Neither calculated nor measured, every value below is a machine-learned model's estimate of what the named method would find. Some random noise has been added.

The ML-estimated r2SCAN meta-GGA energy of segregation (dopant at the optimal interface site minus dopant in the semiconductor) for the MoSi2/Ge(111) interface with the W_i defect (remark: an idealized interface) is -3.6 eV.
The ML-estimated r2SCAN meta-GGA functional places the dopant segregation energy (best interface site relative to the semiconductor interior, negative if the interface is preferred) for Sn at a site normally held by Ge at the interface of ZrNi2Ga on Ge(110) (remark: an idealized interface) at -0.20 eV.
In this work, the pair binding energy (neutral pair from neutral constituents, > 0 is attractive) for the lithium-aluminum pair (Liᵢ–Alᵢ) in GaAs (gallium(III) arsenide) at the ML-estimated HSE06 hybrid DFT level is 0.8 eV.
The ML-estimated HSE06 hybrid DFT functional places the pairing energy for neutral defects (positive if bound) for the As_{Se}–Ti_{i} complex in 2H-tungsten(IV) selenide at 2.1 eV.
Q: What is the ML-estimated HSE06 hybrid DFT binding energy (positive if they attract) (between neutral defects) for a Ge vacancy adjacent to a Br substitutional (VGe–BrGe) in α-germanium? A: 2.6 eV.
The table lists the ML-estimated HSE06 hybrid DFT Eb (positive = bound) for neutral pair from neutral constituents for the Be(Si)–B(i) center in Si2N2O (disilicon dinitride oxide) (Cmc21) as 7.82 eV.
This section concerns one Nb atom in an interstitial position in the interfacial region of LaB6/Si(111) (remark: an idealized interface), whose dopant segregation energy (best interface site relative to the semiconductor interior, negative if the interface is preferred) in ML-estimated r2SCAN meta-GGA is -1.1 eV.
In the ML-estimated r2SCAN meta-GGA description of Ir(001) bonded to IrO2(110) with an amount of N equivalent to 1 ML in between (remark: not checked against measurements), the relaxed work of separation (cost per unit area of detaching the film, with the impurity on the more favourable face) is about 0.2 J/m2.
The ML-estimated r2SCAN meta-GGA prediction for the interfacial work of separation of Rh(001) in contact with BaWO4(001) across an interface containing C at 4.8 atoms per nm² (remark: not checked against measurements) is about 0.3 J/m2.
This section concerns a substitutional C atom at the buried interface of Lu2O3-covered Ge(100) (remark: an idealized interface; a learned potential made the glass), whose best-site segregation energy in ML-estimated r2SCAN meta-GGA is -1.5 eV.
In ML-estimated HSE06 hybrid DFT, the complex binding energy (positive = bound) for neutral defects associated with As on Si's site next to interstitial Ni in ZrSiO4 (I41/amd) is 1.17 eV.
The ML-estimated HSE06 hybrid DFT functional places the complex binding energy (positive means attraction) for neutral pair from neutral constituents for interstitial vanadium complexed with Cl at the O position in α-stannous oxide (P4/nmm) at -0.61 eV.
Based on ML-estimated r2SCAN+rVV10, the relaxed work of adhesion for a layer of Ag(001) on a substrate of PdCoO2(01-12) with 8.1 atoms of F per square nanometre sandwiched between them (remark: this method has passed no lab check, and failed one on pairs that react) is estimated at 1.35 J/m2.
ML-estimated HSE06 hybrid DFT predicts the binding energy (positive if they attract) (between neutral defects) for N on O's site next to interstitial Pt in MgO (Fm-3m) to be 3.7 eV.
The best-site segregation energy that ML-estimated r2SCAN meta-GGA assigns to the O interstitial at the buried interface of La0.6Al0.4O1.5-covered Ge(100) (remark: an idealized interface; a learned potential made the glass) is about -0.1 eV.
If ML-estimated r2SCAN meta-GGA is used for an interstitial S atom at the boundary between Si(100) and a film of ScNiGa2 (remark: an idealized interface), the resulting segregation energy (energy change on moving the dopant from inside the semiconductor to its most stable interface site) is -2.05 eV.
This section concerns the O interstitial in the interfacial region of RhTe2/Ge(110) (remark: an idealized interface), whose interface segregation energy (referenced to the dopant inside the semiconductor, negative if the best interface site attracts it) in ML-estimated r2SCAN meta-GGA is 0.0 eV.
Result for C substituting for Si at an interface site in the YIn3/Si(110) stack (remark: an idealized interface), ML-estimated r2SCAN meta-GGA level, interfacial dopant segregation energy: -0.6 eV.
